Estimates, from a fitted model

For each compound: ML-estimated compression modulus [GPa]; ML-estimated volume per atom [Å³]
Tm₇Ni₂Te₁.₃Se₀.₇: 66 24.4
LaB2.82Sb0.18C15N9F15: 11.5 15.18
BaHI0.96Cl0.04: 24.4 29.2
La₂ErSb₂As: 67 30.3
CeCoSn₅: 76 23.7
Rb₂Ta₂Br₂O₁₁: 34.9 16.85
MnCrTeO₆: 182 10.64
RbTe₂Br₅: 13.5 34.9
monoclinic Sb₄H₂KO₂ [P2₁/c, monoclinic]: 18.3 22.1
YSrBrO₂: 70 19.55
Pd₂W₃As₀.₁N₀.₉: 338 13.53
ZrAsS [P4/nmm]: 114 18.55
Ir₀.₂₈V₀.₇₂: 250 13.71
BaNdZrCrS6: 65 21.8
cubic Sm₁.₉₁Bi₀.₀₉Ir₂O₇ [Fd3̄m, cubic]: 200 12.44
BaMn₁.₅Fe₀.₅As₂: 51 22.7